* K4VCl6 [P4/mnc]: ML-r2SCAN+U+rVV10 electron effective mass 9.2 m_e
* KBeCdP3O10 [R3]: ML-DFT (r2SCAN) electron effective mass 0.59 m_e
* FeNbO2F4 [C2]: ML-r2SCAN+U electron effective mass 18.4 m_e
* Cs2U(PO4)2 [R3m]: ML-r2SCAN+U+rVV10 electron effective mass 10.2 m_e
* C16H22N2O5 [P1]: ML-r2SCAN+rVV10 electron effective mass 9.0 m_e
* C6H10RaNiO11 [P21/m]: ML-r2SCAN+U+rVV10 electron effective mass 11.5 m_e
* Rb3OI [P63/mmc]: ML-r2SCAN+rVV10 electron effective mass 0.35 m_e
* silver bismuth tin telluride AgBiSnTe3 [P21/m]: ML-r2SCAN+rVV10 electron effective mass 0.248 m_e
* cesium potassium gold selenide CsKAu2Se2 [Amm2]: ML-r2SCAN+rVV10 electron effective mass 0.45 m_e
* C7H4WCl2O6 [Pna21]: ML-r2SCAN+rVV10 electron effective mass 9.0 m_e
* C21H16NPtP [P-1]: ML-r2SCAN+rVV10 electron effective mass 5.5 m_e
* C7H6BrGdN2S [P-1]: ML-r2SCAN+rVV10 electron effective mass 9.8 m_e
* TlV2Ga3Ag2Br12 [P1]: ML-r2SCAN+U+rVV10 electron effective mass 7.5 m_e
* TlTcCl4 [P-1]: ML-r2SCAN+rVV10 electron effective mass 4.6 m_e
* KNaCrBi [P21/m]: ML-r2SCAN+rVV10 electron effective mass 0.47 m_e
* AmYS2Cl2 [Pmm2]: ML-r2SCAN+rVV10 electron effective mass 6.8 m_e
* potassium iron vanadium oxide K2FeV2O7 [P-421m]: ML-r2SCAN+U electron effective mass 18.1 m_e
* Sb9As3H4O32 [P21/c]: ML-DFT (r2SCAN) electron effective mass 0.38 m_e
* strontium indium arsenide Sr3In2As4 [Pnnm]: ML-r2SCAN+rVV10 electron effective mass 0.124 m_e
* ScVTe2O8 [P21/c]: ML-r2SCAN+rVV10 electron effective mass 3.6 m_e
* NaCoTiO4 [P-1]: ML-DFT (r2SCAN) electron effective mass 3.8 m_e
* ClAuGaTe3 [P21/c]: ML-r2SCAN+rVV10 electron effective mass 0.65 m_e
* Cs6K2Th4Te9S3 [R3m]: ML-r2SCAN+rVV10 electron effective mass 0.77 m_e
* hafnium titanium tin oxide HfTiSn2O8 [Pmn21]: ML-DFT (r2SCAN) electron effective mass 1.69 m_e